# Estimates from a network trained on simulations for possibly hypothetical materials

Calculations on SiO₂(101̄0) (P3₂21) contacted by TaS₂(0001) (P6₃/mmc) with ML-r2SCAN+rVV10 with HSE06 band edges (remark: this method failed a lab check) yield an Ec − EF at the interface of 3.11 eV. With ML-r2SCAN+rVV10 with HSE06 band edges, we obtain for CaTiO₃(001) (Pnma) contacted by Ta₃S₂(010) (Aem2) (remark: this method failed a lab check) an Ec − EF at the interface of 1.06 eV. Calculations on Bi₂Se₃(0001) (R3̄m) contacted by RuO₂(110) (P4₂/mnm) with ML-r2SCAN+rVV10 with HSE06 band edges (remark: this method failed a lab check) yield an Ec − EF at the interface of -0.29 eV. With ML-r2SCAN+rVV10 with HSE06 band edges, we obtain for Pm-3m TmMg(100) on Pa-3 RuS2(100) (remark: this method failed a lab check; 4f levels left out) an Ec − EF at the interface of 0.16 eV.